Crystal  Symmetry  Theory  Estimated band gap [eV]
orthorhombic Ag3YBa2O7  Pmmm, #47  ML-HSE06  0.00
tetragonal LaAg3Te4  P4/mmm, #123  ML-HSE06 with spin-orbit coupling  0.00
orthorhombic BeLu2CaO5  Pna21, #33  ML-DD-RSH-CAM with spin-orbit coupling  7.36
triclinic SnMn5O8  P1, #1  ML-HSE06  1.31